Values estimated by a neural network

According to ML-DFT (r2SCAN), YZr2Sn (space group I4/mmm) (remark: without LO-TO splitting) has a highest Γ-point phonon frequency of 193 cm^-1.